Machine-learning estimates, not calculations

estimated DFT-HSE06 gives Se migration by the interstitial mechanism in GeO2 (P42/mnm) (rutile, charge 0) a migration barrier of 0.71 eV.
ML-DFT-HSE06 predicts that diffusion of calcium-site silicon via calcium vacancies in fluorite-type calcium fluoride (neutral) has a migration barrier of 2.09 eV.
estimated DFT-r2SCAN gives interstitial manganese (Mn_i) diffusion in ordered ferroelectric Hf0.5Zr0.5O2 (+1 charge state) a migration barrier of 2.08 eV.
estimated DFT-r2SCAN gives diffusion of nitrogen-site carbon via nitrogen vacancies in β-silicon nitride (+2 charge state) a migration barrier of 4.08 eV.
ML-DFT-HSE06 gives interstitial copper (Cu_i) diffusion in α-quartz silicon dioxide (+2 charge state) a migration barrier of 0.1 eV.
ML-estimated DFT-r2SCAN gives Nb migration by the vacancy mechanism in Al2O3 (C2/m) (θ-phase, on Al's site, paired with a vacancy of Al, charge -1) a migration barrier of 2.83 eV.
estimated DFT-r2SCAN gives interstitial molybdenum (Mo_i) diffusion in zinc-blende aluminum arsenide (+2 charge state) a migration barrier of 1.36 eV.
estimated DFT-r2SCAN gives interstitial vanadium diffusion in monoclinic zirconium oxide (+1 charge state) a migration barrier of 2.7 eV.
ML-estimated DFT-HSE06 gives interstitial manganese (Mn_i) diffusion in zinc-blende ZnTe (+1 charge state) a migration barrier of 0.34 eV.
ML-DFT-r2SCAN predicts that S migration by the vacancy mechanism in Y2O3 (Ia-3) (bixbyite, on O's site, paired with a vacancy of O, charge +2) has a migration barrier of 1.87 eV.
ML-DFT-HSE06 predicts that interstitial iodine (I_i) diffusion in wurtzite zinc(II) oxide (-1 charge state) has a migration barrier of 0.88 eV.
surrogate DFT-HSE06 gives Au migration by the interstitial mechanism in HfO2 (Pca21) (polar orthorhombic, charge +1) a migration barrier of 1.27 eV.